# room-temperature ML-estimated refractive index for hexagonal Be$_3$Ga$_2$Ge$_6$Se$_{18}$ (P6/mcc, No. 192)
value = '2.7'